According to ML-r2SCAN+rVV10, the Ti3C2Cl2/1L MoSi2N4 junction has an unrelaxed separation energy per unit area of 0.29 J/m2.

According to ML-r2SCAN and r2SCAN+rVV10, Ba2ZrSe2S2 (space group I4/mmm) has a static relative permittivity of 30.8.